# ML estimates for materials that may not exist (not simulated directly)

Crystal  Symmetry  Functional  vib. free energy (50 K) [meV per atom]
SrCaGe2N4  R3m  ML-DFT (r2SCAN)  66.7